Estimated by a model fitted to DFT

ML-HSE06 gives a defect pair of a K-for-Hf substitution and Li at an interstitial site in monoclinic HfO2 a binding energy (positive if they attract) (K_Hf(+1) + Li_i(+1) → K_Hf–Li_i(+2)) of 0.14 eV. ML-estimated HSE06 predicts that a defect pair of a Nb-for-Al substitution and a Zr-for-Al substitution in α-Al2O3 has a binding energy (positive if they attract) (Nb_Al(+1) + Zr_Al(+1) → Nb_Al–Zr_Al(+2)) of -0.19 eV. surrogate HSE06 gives a defect pair of a Cd-for-C substitution and antisite Si on the C sublattice in 4H-SiC (P63mc, No. 186) a binding energy (positive if they attract) (Cd_C(-2) + Si_C(0) → Cd_C–Si_C(-2)) of -0.11 eV. ML-estimated HSE06 gives a defect pair of N on a lattice site and the Si self-interstitial in Si a binding energy (positive if they attract) (between neutral defects) of 3.06 eV. ML-estimated HSE06 gives a defect pair of a Te-for-O substitution and a vacancy on the Ga sublattice in monoclinic Ga2O3 a binding energy (positive if they attract) (between neutral defects) of 4.99 eV. ML-estimated HSE06 predicts that a defect pair of a Re-for-Zr substitution and the O self-interstitial in HfZrO4 (Pc, No. 7) (ordered alloy) has a binding energy (positive if they attract) (Re_Zr(-1) + O_i(-2) → Re_Zr–O_i(-3)) of -0.03 eV. ML-estimated HSE06 gives a defect pair of a Mn-for-Ga substitution and a Zr-for-Ga substitution in GaN a binding energy (positive if they attract) (Mn_Ga(+1) + Zr_Ga(+1) → Mn_Ga–Zr_Ga(+2)) of -0.23 eV. ML-predicted HSE06 gives a defect pair of a Te-for-N substitution and the Al self-interstitial in AlN a binding energy (positive if they attract) (Te_N(0) + Al_i(-1) → Te_N–Al_i(-1)) of 1.41 eV. estimated HSE06 predicts that a defect pair of a Be-for-Cu substitution and a Re-for-Cu substitution in Cu2O (Pn-3m, No. 224) has a binding energy (positive if they attract) (between neutral defects) of -0.01 eV. ML-HSE06 predicts that a defect pair of a N-for-O substitution and a vacancy on the Zr sublattice in monoclinic ZrO2 has a binding energy (positive if they attract) (between neutral defects) of 4.47 eV. ML-HSE06 gives a defect pair of a Br-for-S substitution and vanadium at an interstitial site in 2H-MoS2 (P63/mmc, No. 194) a binding energy (positive if they attract) (Fermi level at mid-gap) of -0.53 eV. ML-predicted HSE06 predicts that a defect pair of a Nb-for-W substitution and a Se-for-S substitution in 2H-WS2 has a binding energy (positive if they attract) (Nb_W(-1) + Se_S(0) → Nb_W–Se_S(-1)) of -0.06 eV.